Learned estimates of DFT results for possibly hypothetical materials.

Calculations on CsCu21Ni6 (space group No. 156) with ML-r²SCAN, quasi-harmonic to first order yield a mean linear thermal expansion coefficient at room temperature from r2SCAN of 15.8 ×10⁻⁶ K⁻¹.